{"compound": "interface between largely disordered Zn3Ni and a-ZrO2, interfacial oxygen 2 nm⁻²", "method": "ML-r²SCAN", "remark": "a learned potential made the glass", "unrelaxed W_sep [J m-2]": 2.11}
{"compound": "amorphous Ge55Zn33Ga12 oxide", "method": "ML-r2SCAN+rVV10", "remark": "a learned potential made the glass", "formation energy E_f [eV per atom]": -1.73}
{"compound": "SrGe4O9", "space_group": "P321", "system": "migration of the Sr interstitial, ion charge: 2, path: the easiest", "method": "ML-HSE06 on a learned potential's paths", "activation barrier for hopping [eV]": 0.97}
{"compound": "Al2C", "space_group": "P-3m1", "method": "ML-r²SCAN", "average linear thermal expansion coefficient at 300 K [ppm/K]": 8.2}
{"compound": "Tl2Pb2Se3", "space_group": "Fmm2", "method": "ML-r2SCAN+rVV10", "elastic shear modulus [GPa]": 15.4}
{"compound": "ScNi2Ga3", "space_group": "P6/mmm", "method": "ML-r²SCAN", "ρ(300 K) [μΩ-cm]": 18.4}
{"compound": "TlSr3RhO6", "space_group": "R-3c", "method": "ML-r²SCAN", "average linear thermal expansion coefficient at 300 K [ppm/K]": 11.8}
{"compound": "Ag2YAlSe4", "space_group": "C2", "method": "ML-r²SCAN", "static dielectric constant": 14.6}
{"compound": "Mg4Zr3Ge3O16", "space_group": "C2/m", "method": "ML-r²SCAN", "average electron effective mass [mₑ]": 0.72}
{"compound": "Sc2Zr3O9", "space_group": "C2/m", "method": "ML-PBE0", "static dielectric constant": 32.5}
{"compound": "Tm5Si11O24", "space_group": "P21", "method": "ML-r²SCAN", "enthalpy of formation [eV per atom]": -3.14}
{"compound": "Mg4TaTiO6", "space_group": "Cc", "method": "ML-r²SCAN", "remark": "without LO-TO splitting", "ω_max(Γ) [cm-1]": 647}
{"compound": "ZnCr2FeS4O3", "space_group": "P63", "method": "ML-r2SCAN+U and HSE06", "static dielectric constant": 11.3}
{"compound": "SrZrSi2Ge2Pt4", "space_group": "Cmc21", "method": "ML-r²SCAN", "elastic shear modulus [GPa]": 56}
{"compound": "P4/mmm K2PtCl4(001) on Pnnm OsSb2(110), fit 3", "method": "ML-r2SCAN+rVV10 with HSE06 band edges", "E_v(K2PtCl4) - E_v(OsSb2) [eV]": -0.46}
{"compound": "CaZn(SeO3)2", "space_group": "C2/c", "method": "ML-r2SCAN and r2SCAN+rVV10", "ε_∞": 3.17}